Learned estimates of DFT results for possibly hypothetical materials (not first-principles results):

crystal	space group	functional	result
Hf4PbS8	No. 166	ML-r²SCAN	stiffness matrix element C11 121 GPa
Al5Cu3La2	No. 72	ML-r²SCAN	reflectance at 650 nm 50.6 %
ordered Rb0.5Cs1.5Se	No. 115	ML-r²SCAN	band gap E_g neglecting spin-orbit coupling (r2SCAN) 2.24 eV
ZnSrOSe	No. 36	ML-r²SCAN	polaron binding energy E_p (holes) 86 meV